Properties predicted by machine learning for known or invented materials.

* single-layer GeS in contact with Sb(01$\bar{1}$2): ML-r²SCAN+rVV10 unrelaxed W$_{sep}$ 0.40 J m⁻²
* single-layer HfSe$_2$ in contact with Mg(10$\bar{1}$0): ML-r²SCAN+rVV10 unrelaxed W$_{sep}$ 0.64 J m⁻²
* single-layer MoS$_2$ in contact with TaS$_2$: ML-r²SCAN+rVV10 unrelaxed W$_{sep}$ 0.32 J m⁻²
* monolayer PtSe2 on Os(10-10): ML-r²SCAN+rVV10 unrelaxed W$_{sep}$ 2.44 J m⁻²
* single-layer MoSi$_2$N$_4$ in contact with NiTe$_2$: ML-r²SCAN+rVV10 unrelaxed W$_{sep}$ 0.29 J m⁻²
* single-layer GeSe in contact with ZrC(100): ML-r²SCAN+rVV10 unrelaxed W$_{sep}$ 1.03 J m⁻²
* single-layer InSe in contact with As(0001): ML-r²SCAN+rVV10 unrelaxed W$_{sep}$ 0.23 J m⁻²
* monolayer ZrS2 on TaN(100): ML-r²SCAN+rVV10 unrelaxed W$_{sep}$ 2.10 J m⁻²